{"compound": "MoSeO6", "space_group": "P-1", "system": "interstitial O (O(i)), in the growth limit that most favours this defect", "method": "ML-r2SCAN with HSE06 band edges", "remark": "further charges may be stable", "defect formation energy E^f for a mid-gap Fermi level [eV]": 2.22}